Rough figures, taken from calculations and perturbed at random.

Here the (1−/2−) thermodynamic transition level above the valence band edge for a N–Sr defect pair (N_O–Sr_Hf) in polar orthorhombic hafnium oxide (Pca21, #29) is given by approximate r²SCAN as 1.88 eV.
In approximate HSE, the (1+/0) thermodynamic transition level above the valence band edge associated with a Li–Li defect pair (Li_Ga–Li_i) in monoclinic gallium oxide is about 1.09 eV.
The (5+/4+) thermodynamic transition level above the valence band edge obtained with approximate HSE for an Al–Si defect pair (Al_Si–Si_C) in 4H-silicon carbide (remark: Al_Si–Si_C(+5) may not be converged; Al_Si–Si_C(+4) may not be converged) is about 0.3 eV.
This section concerns a H–O defect pair (H_i–O_i) in quartz (silica) (P3221, #154), whose (1+/0) thermodynamic transition level above the valence band edge in approximate HSE is about 3.0 eV.
Approximate PBE0 puts the (2+/1+) thermodynamic transition level above the valence band edge for a Sn–W defect pair (Sn_Hf–W_Hf) in m-hafnium oxide at 3.41 eV.
For a system consisting of a Zn–vacancy defect pair (Zn_Al–V_Al) in corundum (alumina) (remark: Zn_Al–v_Al(+2) can rearrange into a lower defect; Zn_Al–v_Al(+1) can rearrange into a lower defect; Zn_Al–v_Al can rearrange into a lower defect), the approximate PBE0 (2+/1+) thermodynamic transition level above the valence band edge is 0.64 eV.
For the (0/1−) thermodynamic transition level above the valence band edge of a Nb atom occupying a Hf lattice site in baddeleyite-type hafnium oxide, approximate HSE yields about 4.94 eV.
Here the (0/1−) thermodynamic transition level above the valence band edge for an O–vacancy defect pair (O_Se–V_Se) in 2H-tungsten diselenide is given by approximate r²SCAN as 1.01 eV.
For Ge on Si's site next to interstitial H in β-Si3N4 (P63/m), the (1+/1−) thermodynamic transition level above the valence band edge at the approximate r²SCAN level of theory is about 2.40 eV.
If you need the (1+/0) thermodynamic transition level above the valence band edge for Al on Sn's site next to Nb on Sn's site in rutile SnO2 (P42/mnm), approximate PBE0 gives about 1.52 eV.
With the approximate r²SCAN functional, the (1+/2−) thermodynamic transition level above the valence band edge for an Al–vacancy defect pair (Al_Zn–V_Ga) in monoclinic IGZO (P2/m, #10, an ordered alloy) (remark: the host may rearrange around Al_Zn–v_Ga(+1); Al_Zn–v_Ga(-2) can rearrange into a lower defect; Al_Zn–v_Ga can rearrange into a lower defect) works out to -0.05 eV.
